Surrogate-model predictions

Within estimated DFT-r2SCAN, interstitial nitrogen (N(i)) diffusion in polar orthorhombic HfO2 (q=-3) is found to have a migration barrier of 1.25 eV.